Source of all values: a machine-learned model estimating the named method's output, not calculations or measurements. Some random noise has been added.

Density functional theory with ML-r²SCAN puts the relaxed separation work for the Rh(111)/baddeleyite-structured HfO2(001) boundary decorated with sulfur at a coverage of 0.38 ML (remark: not checked against measurements) at about 0.1 J m⁻².
We report the ML-r²SCAN work of separation (relaxed, with the impurity staying on whichever surface gives the lower energy) for the Ni(001)/VC(001) boundary decorated with fluorine at 7.8 atoms per nm² (remark: not checked against measurements) as 1.3 J m⁻².
Evaluating the relaxed interfacial work of separation for an overlayer of Pd(111) on ZnO(10-10) with 4.0 manganese atoms per square nanometre at the buried interface (remark: this method failed a lab check: a work of adhesion's change between two substrates) with ML-r²SCAN+rVV10 gives 2.2 J m⁻².
The ML-r²SCAN+rVV10 functional places the relaxed adhesion energy (work per area to split the interface, minimized over which surface keeps the impurity) for SnO2(101) covered first with carbon at an areal density of 12.5 nm^-2 and then with CuAu(101) (remark: this method failed a lab check: a work of adhesion's change between two substrates) at about 0.4 J m⁻².
Result for Sn(100) bonded to B-terminated ScB2(0001) with 1.08 ML of boron in between (remark: not checked against measurements), ML-r²SCAN level, work of separation after relaxation: 0.95 J m⁻².
Modelling B-terminated TiB2(0001) coated with Ag(111), with 3.6 atoms of oxygen per square nanometre at the boundary (remark: this method has passed no lab check, and failed one on pairs that react) with ML-r²SCAN+rVV10, one finds that the relaxed work of separation (cost per unit area of detaching the film, with the impurity on the more favourable face) is 2.0 J m⁻².
As for Cu(001) in contact with α-cristobalite-structured SiO2(101) across an interface containing chlorine at an areal density of 12.2 nm^-2 (remark: this method failed a lab check: a work of adhesion's change between two substrates), the relaxed separation energy per unit area with ML-r²SCAN+rVV10 comes out at about 0.26 J m⁻².
Here the impurity-modified work of separation for Cu(001)/V-terminated V2AlC(0001) with magnesium at a coverage of 0.81 ML between film and substrate (remark: not checked against measurements) is given by ML-r²SCAN as about 2.67 J m⁻².
Using ML-r²SCAN, we find that the separation energy per unit area (after relaxation, impurity kept on the side that minimizes the energy) for the Fe(110)/RuSi(110) stack with an amount of fluorine equivalent to 1/4 ML between the layers (remark: not checked against measurements) is 2.30 J m⁻².
In this work, the relaxed separation energy per unit area for Nb(110)/Nb2O5(111) with 3/4 ML of sulfur between film and substrate (remark: this method failed a lab check: a work of adhesion's change between two substrates) at the ML-r²SCAN+rVV10 level is 0.6 J m⁻².
In ML-r²SCAN+rVV10, the relaxed separation work associated with the Bi(0001)-on-Mo2N(100) interface carrying hydrogen at 2.2 atoms per nm² (remark: this method has passed no lab check, and failed one on pairs that react) is 1.0 J m⁻².
